Estimates, from a fitted model

Table. ML-estimated melting point T_m [kelvin].
La3Tl5 | 1395
LaN2 | 1699
AsRu3 | 1647
BaMn5 | 1256
SbCa4 | 1412
K3TbI6 | 898
K2SnF6 (#15) | 972
Rb2Ag19Sb3Se15 | 953